Values estimated by a neural network:

formula & symmetry & case & method & remark & (+1/0) CTL above the VBM [eV] \\
\hline
lutetium vanadium chromium oxide (Lu6V2CrO15) & No. 9 & point defect Ta(V) & ML-HSE06 & further charges may be stable & 1.34 \\